Surrogate-model predictions for known or invented materials.

We ran ML-HSE06 on KHo(SO4)2 (P-1) (remark: 4f levels left out) and found that its predicted bandgap is 7.96 eV. When Ba2ZrV4MoO16 (Cm) is calculated with ML-HSE06, the predicted bandgap is 1.86 eV. When monoclinic BiErS3 (No. 11) is calculated with ML-HSE06 (remark: 4f levels left out), the predicted bandgap is 2.10 eV. When trigonal Sc2Zr3Se4N2Br4 (No. 164) is calculated with ML-HSE06, the predicted bandgap is 1.35 eV. When triclinic C12H11CuBrPt3S2 (No. 2) is calculated with ML-HSE06, the predicted bandgap is 1.79 eV. When LiYTeSe (R3m) is calculated with ML-HSE06, the predicted bandgap is 1.75 eV. We ran ML-HSE06 on monoclinic Co2CdSe2BrCl (No. 8) and found that its predicted bandgap is 2.52 eV. We ran ML-HSE06 on monoclinic Zn4SnCO8 (No. 14) and found that its predicted bandgap is 3.37 eV. We ran ML-HSE06 on orthorhombic CsGdHgS3 (No. 63) and found that its predicted bandgap is 2.97 eV. We ran an ML model of an optimally tuned hybrid on monoclinic BP2 (No. 15) and found that its predicted bandgap is 1.52 eV. When TlTc(SO4)2 (P-3) is calculated with ML-HSE06, the predicted bandgap is 2.23 eV. We ran ML-GW (G0W0 from r2SCAN) on orthorhombic BeAlSiO3N (No. 29) and found that its predicted bandgap is 7.62 eV.